ML-r2SCAN meta-GGA gives Al2CFe3NY6 (P-4m2) an interband contribution to ε_2 at 1.5 eV of 19.3.
ML-r2SCAN+rVV10 gives Ca2GaSnN (calcium gallium tin nitride) (P2_1/m) an interband contribution to ε_2 at 1.5 eV of 6.8.
ML-r2SCAN meta-GGA gives Al3CuMg2Pd5Sc6Zn (Imm2) an interband contribution to ε_2 at 1.5 eV of 22.4.
ML-r2SCAN meta-GGA gives ordered Zn0.125Mg0.875 (Cmmm) an interband contribution to ε_2 at 1.5 eV of 21.8.
ML-r2SCAN meta-GGA predicts that the Hf-Cu-Al compound Hf6CuAl (P-3c1) has an interband contribution to ε_2 at 1.5 eV of 31.8.
ML-r2SCAN meta-GGA gives ScFe2Ga5 (Immm) an interband contribution to ε_2 at 1.5 eV of 29.9.
ML-r2SCAN+rVV10 gives Ba3Ca2I4 (barium calcium iodide) (C2/m) an interband contribution to ε_2 at 1.5 eV of 5.78.
ML-r2SCAN meta-GGA gives Ca2RuIr4Ge3 (P6/mmm) an interband contribution to ε_2 at 1.5 eV of 26.8.
ML-r2SCAN meta-GGA predicts that InNb6Sb3Se5 (P-6) has an interband contribution to ε_2 at 1.5 eV of 15.7.
ML-r2SCAN meta-GGA predicts that Ba6PtAu2S (R3) has an interband contribution to ε_2 at 1.5 eV of 10.2.
ML-r2SCAN meta-GGA gives NdNi4B4 (neodymium nickel boride) (I4_1/acd) an interband contribution to ε_2 at 1.5 eV of 23.3.
ML-r2SCAN meta-GGA predicts that Ho5In3 (P63/mcm) has an interband contribution to ε_2 at 1.5 eV of 21.5.
ML-r2SCAN meta-GGA gives the Sr-Sc-Pt-Rh compound SrSc10Pt3Rh8 (Pnma) an interband contribution to ε_2 at 1.5 eV of 19.9.
ML-r2SCAN meta-GGA gives the Sr-Ag-Al compound SrAg2Al2 (I4/mmm) an interband contribution to ε_2 at 1.5 eV of 21.8.
ML-r2SCAN meta-GGA gives YAuSi5 (yttrium gold silicide) (P4/mmm) an interband contribution to ε_2 at 1.5 eV of 29.5.
ML-r2SCAN meta-GGA predicts that Ti9IrOsPd5Rh (Pmc21) has an interband contribution to ε_2 at 1.5 eV of 27.9.
ML-r2SCAN meta-GGA gives the Hf-Al compound HfAl (Pm-3m) an interband contribution to ε_2 at 1.5 eV of 23.2.
ML-r2SCAN meta-GGA gives the Y-Ir-Ga compound YIrGa11 (C2/m) an interband contribution to ε_2 at 1.5 eV of 48.8.
ML-r2SCAN meta-GGA predicts that the La-Rh-Pd-Ru compound LaRhPdRu (Pmmm) has an interband contribution to ε_2 at 1.5 eV of 32.0.
ML-r2SCAN meta-GGA gives the Co-Ni-Zn compound Co2NiZn4 (I4/mmm) an interband contribution to ε_2 at 1.5 eV of 29.8.
ML-r2SCAN meta-GGA gives Pt2InSn (Pmmn) an interband contribution to ε_2 at 1.5 eV of 14.7.
ML-r2SCAN meta-GGA predicts that the Nb-V-Cr compound Nb2V3Cr3 (Immm) has an interband contribution to ε_2 at 1.5 eV of 25.3.
ML-r2SCAN meta-GGA gives SnNi3Al2 (P-3m1) an interband contribution to ε_2 at 1.5 eV of 14.4.
ML-r2SCAN meta-GGA predicts that the Hf-Cu-Au-Al compound Hf3CuAu2Al3 (P-62m) has an interband contribution to ε_2 at 1.5 eV of 29.8.